Machine-learning estimates, not calculations

4H-SiC, extra, interstitial K atom next to a N_i interstitial / ML-HSE06 / complex binding energy for total charge 0: 1.33 eV
monoclinic HfO2 in P21/c, As on the O site paired with Sc on the Hf site / ML-predicted HSE06 / stabilization energy of the pair in As_O(+3) + Sc_Hf(-1) → As_O–Sc_Hf(+2): 1.39 eV